ML estimates for known or invented materials.

Task: estimate the ML-hybrid DFT (HSE06) result for Ni3Sb7Ir7Pd15 (P42/mnm).
Answer: predicted band gap 0.00 eV

Q: What does ML-hybrid DFT (HSE06) give for CaGdCuSeS2 (Cmcm)?
A: The predicted band gap is 2.12 eV.

Task: estimate the ML-hybrid DFT (HSE06) result for CeMnPuO6 (cerium manganese plutonium oxide) (P42nm).
Answer: predicted band gap 2.06 eV

Q: What does ML-hybrid DFT (HSE06) give for the Ta-Fe-Be compound Ta2Fe3Be (R-3m)?
A: The predicted band gap is 0.00 eV.

Q: What does ML-hybrid DFT (HSE06) give for Ca4Al6O12Te (I-43m)?
A: The predicted band gap is 4.29 eV.

Q: What does ML-hybrid DFT (HSE06) give for CaMg(O2)2 (R-3)?
A: The predicted band gap is 5.60 eV.

Task: estimate the ML-GW (G0W0@r2SCAN) result for AlZrCN (P3m1).
Answer: predicted band gap 1.92 eV

Q: What does ML-hybrid DFT (HSE06) give for K5Gd2Bi3O10 (potassium gadolinium bismuth oxide) (P3121)?
A: The predicted band gap is 3.85 eV.